Estimates for ideal, clean interfaces

We ran estimated r2SCAN+rVV10 on P4/mbm Ta₃B₂(100)/Fm3̄m Al(100) and found that its ideal work of separation is 4.09 J m-2.

We ran estimated r2SCAN+rVV10 on I4₁/amd Sn(110)/Pnnm PtGe₂(101) and found that its ideal work of separation is 1.64 J m-2.

When a Ga(010) coating on NiGe(011) is calculated with estimated r2SCAN+rVV10 (remark: this method has passed no lab check, and failed one on pairs that react), the ideal work of separation is 2.03 J m-2.

We ran estimated r2SCAN+rVV10 on Pm3̄m PaIr₃(100)/Fm3̄m LuS(100) and found that its ideal work of separation is 3.16 J m-2.